Machine-learning estimates, not calculations

surrogate HSE run on monoclinic hafnium dioxide, complex of substitutional carbon on the hafnium site and substitutional lutetium on the hafnium site finished: binding energy (positive if they attract) (C_Hf(-4) + Lu_Hf(-1) → C_Hf–Lu_Hf(-5)) = -0.49 eV
surrogate HSE run on alpha-aluminium oxide in R-3c, no. 167, complex of substitutional zirconium on the aluminum site and interstitial iron finished: binding energy (positive if they attract) (Zr_Al(0) + Fe_i(0) → Zr_Al–Fe_i(0)) = 1.01 eV